Q: What does ML-r2SCAN+rVV10 give for YIrOCl4 (C2/m)?
A: The estimated E_gap is 1.74 eV.

Task: estimate the ML-r2SCAN+rVV10 result for TlAl₃As₄ (I4̄2m, tetragonal).
Answer: estimated E_gap 1.25 eV

Task: estimate the ML-r2SCAN result for BaSr(SO₄)₂ (P3̄m1, trigonal).
Answer: estimated E_gap 5.88 eV

Q: What does ML-r2SCAN give for Ca2TiSe4 (Immm)?
A: The estimated E_gap is 0.00 eV.

Q: What does ML-r2SCAN give for TiNb₂ (Fmmm, orthorhombic)?
A: The estimated E_gap is 0.00 eV.

Task: estimate the ML-TASK result for SrMgIn₂O₅ (Pnma, orthorhombic).
Answer: estimated E_gap 3.34 eV

Q: What does ML-r2SCAN+U give for SeAlO₂ (Pmm2, orthorhombic)?
A: The estimated E_gap is 0.00 eV.

Task: estimate the ML-r2SCAN result for yttrium tetraboride (YB₄) (P4/mbm, tetragonal).
Answer: estimated E_gap 0.00 eV

Q: What does ML-r2SCAN give for GaTiO₂ (P1̄, triclinic)?
A: The estimated E_gap is 0.00 eV.

Q: What does ML-r2SCAN+rVV10 give for EuGaC₉Te₂ (C2/m, monoclinic)?
A: The estimated E_gap is 0.00 eV.

Q: What does ML-r2SCAN give for Ca2RhAl3 (P63/mmc)?
A: The estimated E_gap is 0.00 eV.

Q: What does ML-r2SCAN give for Sb₂Pd₃Be (P6₃/mmc, hexagonal)?
A: The estimated E_gap is 0.00 eV.

Task: estimate the ML-r2SCAN result for Y8Cu3NiSn3As (P6/mmm).
Answer: estimated E_gap 0.00 eV

Q: What does ML-r2SCAN+U give for PbSc2Te4 (Fddd)?
A: The estimated E_gap is 0.76 eV.

Q: What does ML-r2SCAN+rVV10 give for Pd₅Hf₄SnS₂₀ (C2/m, monoclinic)?
A: The estimated E_gap is 0.72 eV.

Q: What does ML-r2SCAN+rVV10 give for LaGe₃ (P2₁2₁2₁, orthorhombic)?
A: The estimated E_gap is 0.00 eV.